## TaSn<sub>2</sub>/Si(100) contact
ML-r²SCAN with HSE06 band edges results
remark: this method failed a lab check
Schottky barrier Φ<sub>n</sub>: 0.5 eV

## HfRh on H-terminated diamond(111)
ML-DFT-r2SCAN results
interface energy per unit area: 0.5 J/m²

## glassy Sb-As-Ge (30 at.% As and 8 at.% Ge, balance Sb)
an ML model of a learned potential results
mass density (ρ): 5.7 g/cm^3

## AgGa<sub>8</sub>Pd<sub>2</sub> in #12
ML-r²SCAN, quasi-harmonic to first order results
direction-averaged linear expansion coefficient α<sub>L</sub>(300 K) computed with the r2SCAN functional: 18 ppm/K

## Co<sub>2</sub>O in #224
ML-DFT-r2SCAN results
orientation-averaged linear expansion coefficient α(300 K): 5 ppm/K

## YIn on AlSb(110)
ML-DFT-r2SCAN results
interface energy per unit area: -0.3 J/m²

## AlCa<sub>3</sub>S<sub>8</sub>ScSi in #11, Sc on the S site (ScS)
ML-r²SCAN with HSE06 band edges results
remark: further charges may be stable
E(+/0) - E<sub>VBM</sub>: 2.5 eV

## Al<sub>3</sub>Au<sub>4</sub>In<sub>2</sub>Pd<sub>4</sub>RhZr<sub>4</sub> in #8
ML-DFT-r2SCAN results
formation enthalpy: -0.7 eV atom⁻¹

## AlHf<sub>2</sub> (102) in #139
ML-r²SCAN+rVV10 results
work function φ: 4.1 eV

## AlH<sub>3</sub>Re<sub>2</sub>Ti<sub>2</sub> in #194
ML-DFT-r2SCAN results
formation enthalpy: -0.4 eV atom⁻¹

## stack of two NaNbI<sub>6</sub> monolayers
ML-r²SCAN+rVV10 results
remark: this method failed a lab check
separation work: 0.23 J/m²

## xilingolite (Bi<sub>2</sub>Pb<sub>3</sub>S<sub>6</sub>)
ML-DFT-r2SCAN results
r2SCAN-calculated ε<sub>inf</sub>: 13

## As<sub>3</sub>Ba<sub>3</sub>F<sub>14</sub>O<sub>6</sub>Ta in #69
ML-r²SCAN+rVV10 results
formation enthalpy: -3.0 eV atom⁻¹

## RhSb<sub>2</sub>Sc (0001) in #164
ML-RPBE results
RPBE ΔE<sub>ads</sub>(*H): 0.1 eV

## amorphous SiO<sub>2</sub>/HfO<sub>2</sub> with a mixed-oxide dipole layer (50% Ga, 50% P)
ML-DFT-r2SCAN results
remark: a learned potential made the glass; this method failed a lab check; the HfO2 is largely crystalline
ΔV<sub>T</sub>: -0.16 V

## HfO<sub>6</sub>SmV in #18
an ML model of an optimally tuned hybrid with spin-orbit coupling results
remark: 4f levels left out
predicted E<sub>gap</sub>: 4.4 eV